According to ML-RPBE, the (100) surface of La2ScTiS6 (lanthanum scandium titanium sulfide) [P2_1/c] has a DFT-RPBE OOH adsorption energy of 2.51 eV.
According to ML-r²SCAN, Hf3Nb2Ge3 (hafnium niobium germanide) [C2] has a heat of formation of -0.67 eV/atom.
According to ML-r2SCAN+rVV10, K2LiTaSe4 [Ama2] has a heat of formation of -1.26 eV/atom.
According to an ML model of a dielectric-dependent hybrid + spin-orbit coupling, β-Al0.25In0.25Ga1.5O3/β-In0.5Ga1.5O3 on β-Ga2O3(001) (remark: this method failed a lab check) has a CBO (second layer relative to the first layer) of -0.35 eV.
At the ML-r2SCAN+rVV10 level, a-Mg14Se77Te9 (remark: a learned potential made the glass) shows an energy of formation of -0.18 eV/atom.
At the ML-r²SCAN level, the Be3Ta4O12Cl2 (100) surface [C2/c] shows a surface energy γ of 0.41 J m-2.
At the ML-HSE06 level, K2PuZrSe4 [P2/m] shows an estimated bandgap energy of 0.00 eV.
At the ML-r²SCAN level, the Rh(Ga) alloy at 750 K shows a GB segregation free energy of -0.32 eV.
According to ML-r²SCAN, LiSr3Zn3(BO3)3F4 [R3m] has a m_e* of 0.54 m_0.
At the ML-r²SCAN level, SeSb2 [I4/mcm] shows a resistivity ρ at 300 K of 44.8 μΩ·cm.
At the ML-r2SCAN+rVV10 level, amorphous Ge78Si12La10 oxide (remark: a learned potential made the glass) shows an elastic modulus (E) of 54 GPa.
According to ML-r²SCAN, the (101) surface of Gd2W3O12 [P-421m] (from the bulk band edges) has an ionization potential of 7.89 eV.
At the ML-r²SCAN level, Cu5ScO4 (copper scandium oxide) [Pmma] (at 300 kelvin) shows a k_L (no isotope scattering) of 3.20 W/m-K.
At the ML-r2SCAN with HSE06 band edges level, Ta3Sn on Si(001) (remark: this method failed a lab check) shows a Schottky barrier to the conduction band of 0.40 eV.
According to ML-HSE06 + spin-orbit coupling, an InAsP (50% P)/In0.625Al0.1875Ga0.1875As heterostructure on a (001) InP substrate (remark: this method failed a lab check) has a CBO (second layer relative to the first layer) of 0.07 eV.
According to ML-r²SCAN, AgPd5WAu intermetallic [P4_2/mmc] has a plasma frequency of 3.98 eV.